| formula | symmetry | case | functional | c-axis lattice thermal conductivity [W m-1 K-1] |
|---|---|---|---|---|
| BaB(MoO4)2 | R-3 | calculated at 300 K | ML-r2SCAN meta-GGA | 1.2 |
| Nd2ZnTiO6 | P21/c | at 300 K | ML-r2SCAN meta-GGA | 4 |
| ZnAl2TeO3 | P1 | calculated at 300 K | ML-r2SCAN meta-GGA | 9 |
| Ca12AlZn2Pb4F3 | P-1 | calculated at 300 K | ML-r2SCAN meta-GGA | 1.0 |
| Cd2Pt3O8 | C2/m | calculated at 300 K | ML-r2SCAN+U | 21 |
| TlYSe2 | R-3m | calculated at 300 K | ML-r2SCAN+rVV10 | 1.3 |
| RhAsCl | C2/m | calculated at 300 K | ML-r2SCAN+rVV10 | 12 |
| tavorite Fe(SO4)F | P-1 | calculated at 300 K | ML-r2SCAN+U | 4 |
| Ca2AlTiIr2O9F | P1 | calculated at 300 K | ML-r2SCAN meta-GGA | 4 |
| Ca2NCl | R-3m | calculated at 300 K | ML-r2SCAN meta-GGA | 4 |
| BiCoSeO6 | P-31c | calculated at 300 K | ML-r2SCAN+U | 6 |
| CaIn2PtO6 | R3 | calculated at 300 K | ML-r2SCAN meta-GGA | 10 |
| Ba4ZrTiSbN7 | P-1 | calculated at 300 K | ML-r2SCAN meta-GGA | 2.4 |
| SnZnF6 | R-3 | at 300 K | ML-r2SCAN meta-GGA | 6 |
| LiScSe2 | R-3m | at 300 K | ML-r2SCAN+rVV10 | 1.9 |
| NaVO3 | Cmcm | calculated at 300 K | ML-r2SCAN+U | 2.6 |